Properties predicted by machine learning for materials that may not exist (not simulated directly)

According to ML-r2SCAN+rVV10, the Zr(0001)–ML WSSe (S side down) interface has an unrelaxed separation energy per unit area of 2.7 J/m^2.
According to ML-r2SCAN+rVV10, monolayer PtTe2 on Ni(111) has an unrelaxed separation energy per unit area of 1.7 J/m^2.
At the ML-r2SCAN+rVV10 level, the Mo(110)–ML MoSe₂ interface shows an unrelaxed separation energy per unit area of 1.6 J/m^2.
At the ML-r2SCAN+rVV10 level, the Pt(110)–ML WSi₂N₄ interface shows an unrelaxed separation energy per unit area of 0.7 J/m^2.
According to ML-r2SCAN+rVV10, the Cu(110)–ML GeSe interface has an unrelaxed separation energy per unit area of 1.8 J/m^2.
At the ML-r2SCAN+rVV10 level, the AuIn₂(111)–ML arsenene interface shows an unrelaxed separation energy per unit area of 0.5 J/m^2.
At the ML-r2SCAN+rVV10 level, the Rh(110)–ML phosphorene interface shows an unrelaxed separation energy per unit area of 5.0 J/m^2.
At the ML-r2SCAN+rVV10 level, the Cd(101̄0)–ML MoSe₂ interface shows an unrelaxed separation energy per unit area of 0.4 J/m^2.
According to ML-r2SCAN+rVV10, the TiSe₂–ML SnS interface has an unrelaxed separation energy per unit area of 0.4 J/m^2.
According to ML-r2SCAN+rVV10, the Zr(101̄0)–ML MoTe₂ interface has an unrelaxed separation energy per unit area of 1.8 J/m^2.
At the ML-r2SCAN+rVV10 level, the WSi₂(110)–ML MoS₂ interface shows an unrelaxed separation energy per unit area of 0.9 J/m^2.
At the ML-r2SCAN+rVV10 level, monolayer MoS2 on Ru(10-11) shows an unrelaxed separation energy per unit area of 1.9 J/m^2.